Machine-learning estimates, not calculations

{"formula": "Bi2Al4O9(100) (Pbam) with a Be(10-10) (P63/mmc) overlayer", "xc": "ML-estimated r2SCAN+rVV10", "remark": "this method failed a lab check: work of separation", "interfacial work of separation [J/m²]": 0.94}
{"formula": "PbTe(100) (Fm-3m) with a SrTiO3(110) (Pm-3m) overlayer", "xc": "ML-estimated r2SCAN+rVV10", "interfacial work of separation [J/m²]": 0.57}
{"formula": "RuO2(101) (P42/mnm) with a Ta2C(0001) (P-3m1) overlayer", "xc": "ML-estimated r2SCAN+rVV10", "interfacial work of separation [J/m²]": 5.22}
{"formula": "Fm-3m Cu(111) on R-3m RbErO2(10-14)", "xc": "ML-estimated r2SCAN+rVV10", "remark": "this method failed a lab check: work of separation", "interfacial work of separation [J/m²]": 0.82}
{"formula": "SrO(100) (Fm-3m) with a Ta5N6(0001) (P63/mcm) overlayer", "xc": "ML-estimated r2SCAN+rVV10", "remark": "this method failed a lab check: work of separation", "interfacial work of separation [J/m²]": 1.65}
{"formula": "CuAu(101)/Sr-terminated orthorhombic perovskite-type SrZrO3(010) stack", "xc": "ML-estimated r2SCAN+rVV10", "remark": "this method failed a lab check: a work of adhesion's change between two substrates", "interfacial work of separation [J/m²]": 0.93}
{"formula": "MoS2(0001) (R3m) with a C(111) (Fd-3m) overlayer", "xc": "ML-estimated r2SCAN+rVV10", "interfacial work of separation [J/m²]": 0.88}
{"formula": "Fm-3m LaBi(100) on Fm-3m Yb(100)", "xc": "ML-estimated r2SCAN+rVV10", "interfacial work of separation [J/m²]": 1.37}
{"formula": "Dy2O2Te(101) (I4/mmm) with a RuO2(110) (P42/mnm) overlayer", "xc": "ML-estimated r2SCAN+rVV10", "remark": "this method failed a lab check: work of separation", "interfacial work of separation [J/m²]": 1.83}
{"formula": "Pb(001) on HfSi2(101) (C49 structure)", "xc": "ML-estimated r2SCAN+rVV10", "remark": "this method has passed no lab check, and failed one on pairs that react", "interfacial work of separation [J/m²]": 1.22}
{"formula": "TiNb3O6(10-11) (R-3) with an IrO2(100) (P42/mnm) overlayer", "xc": "ML-estimated r2SCAN+rVV10", "remark": "this method failed a lab check: work of separation", "interfacial work of separation [J/m²]": 1.92}
{"formula": "Ta5Si3(211) (I4/mcm) with a PdGa(100) (P213) overlayer", "xc": "ML-estimated r2SCAN+rVV10", "interfacial work of separation [J/m²]": 3.18}
{"formula": "P4/mmm CoPt(100) on Pn-3m Ag2O(110)", "xc": "ML-estimated r2SCAN+rVV10", "remark": "this method failed a lab check: work of separation", "interfacial work of separation [J/m²]": 3.23}
{"formula": "Ag2O3(010) (Fdd2) with a Ti5Si3(10-10) (P63/mcm) overlayer", "xc": "ML-estimated r2SCAN+rVV10", "remark": "this method failed a lab check: work of separation", "interfacial work of separation [J/m²]": 10.48}
{"formula": "CsPbBr3(110) (Pm-3m) with a W2C(010) (Pbcn) overlayer", "xc": "ML-estimated r2SCAN+rVV10", "remark": "this method failed a lab check: work of separation", "interfacial work of separation [J/m²]": 1.64}
{"formula": "AlN(11-20) (P63mc) with a ScSi(001) (Cmcm) overlayer", "xc": "ML-estimated r2SCAN+rVV10", "remark": "this method failed a lab check: work of separation", "interfacial work of separation [J/m²]": 2.13}